Approximate values: calculated results with some random noise added.

In the approximate DFT-HSE06 description of the vacancy-Al pair (V_{Mg}–Al_{Mg}) in MgO, the pair binding energy (neutral defects, isolated defects minus complex) is about 6.7 eV.
Applied to the vacancy-B pair (V_{Ga}–B_{Ga}) in GaN (remark: B_Ga–v_Ga can rearrange into a lower defect), approximate DFT-HSE06 gives the pair binding energy (neutral defects, isolated defects minus complex) as 0.52 eV.
Approximate DFT-HSE06 puts the pair binding energy (neutral defects, isolated defects minus complex) for the Sb-Al pair (Sb_{Ge}–Al_{Ge}) in rutile GeO2 at 4.07 eV.
Note that the approximate DFT-HSE06 pair binding energy (neutral defects, isolated defects minus complex) for Cl on S's site next to Se on S's site in 2H-MoS2 (P63/mmc) (remark: Cl_S–Se_S(0) has its parts in two layers) is about -0.1 eV.
The value we adopt for the approximate DFT-HSE06 pair binding energy (neutral defects, isolated defects minus complex) of N on As's site next to O on As's site in zinc-blende GaAs (F-43m) is 0.09 eV.
Based on approximate DFT-HSE06, the pair binding energy (neutral defects, isolated defects minus complex) for Ga on In's site next to interstitial F in bixbyite In2O3 (Ia-3) (remark: Ga_In–F_i can rearrange into a lower defect; F_i can rearrange into a lower defect) is estimated at 0.38 eV.
Modelling the H-Sc pair (H_{i}–Sc_{Hf}) in ferroelectric orthorhombic HfO2 with approximate DFT-HSE06, one finds that the pair binding energy (neutral defects, isolated defects minus complex) is 5.6 eV.
Based on approximate DFT-HSE06, the pair binding energy (neutral defects, isolated defects minus complex) for interstitial F next to interstitial H in diamond-cubic Ge (Fd-3m) is estimated at about 1.9 eV.
The approximate DFT-HSE06 functional places the pair binding energy (neutral defects, isolated defects minus complex) for the O-Si pair (O_{i}–Si_{La}) in A-type La2O3 at 2.24 eV.
The pair binding energy (neutral defects, isolated defects minus complex) for the Y-Na pair (Y_{Ca}–Na_{Ca}) in alpha-CaF2, according to approximate DFT-HSE06, is 8.52 eV.
The short answer is that the approximate DFT-HSE06 pair binding energy (neutral defects, isolated defects minus complex) for the vacancy-W pair (V_{Mo}–W_{Mo}) in 2H-MoS2 is about -0.4 eV.
Property: pair binding energy (neutral defects, isolated defects minus complex); system: the Sc-La pair (Sc_{Hf}–La_{Hf}) in ZrHfO4 (#7, long-range-ordered alloy) (remark: the host may rearrange around La_Hf–Sc_Hf(0)); approximate DFT-HSE06 value: 1.1 eV.
Estimated pair binding energy (neutral defects, isolated defects minus complex) for the Li-Ge pair (Li_{i}–Ge_{Si}) in Si (approximate DFT-HSE06): -0.8 eV.
The entry for the vacancy-O pair (V_{S}–O_{S}) in 2H-MoS2 (#194) records the approximate DFT-HSE06 pair binding energy (neutral defects, isolated defects minus complex) as about -0.08 eV.
The approximate DFT-HSE06 result for the pair binding energy (neutral defects, isolated defects minus complex) of the Sr-C pair (Sr_{Hf}–C_{O}) in o-HfO2 (#29) is 5.6 eV.
